Estimates for ideal, clean interfaces

Calculations on orthorhombic TiSi(210) on an orthorhombic ZnGeN$_{2}$(100) substrate with estimated r²SCAN+rVV10 (remark: this method failed a lab check: work of separation) yield a separation work of 2.29 J/m².
With estimated r²SCAN+rVV10, we obtain for orthorhombic Ru$_{4}$Si$_{3}$(001) on a rhombohedral ZnSnF$_{6}$(01$\bar{1}$2) substrate (remark: this method failed a lab check: work of separation) a separation work of 0.77 J/m².
With estimated r²SCAN+rVV10, we obtain for cubic ScSb(100) on a B20 PdGa(110) substrate a separation work of 1.7 J/m².
Calculations on I4/mcm Hf2Si(101) on P63/mmc ZrNi3(10-10) with estimated r²SCAN+rVV10 yield a separation work of 4.13 J/m².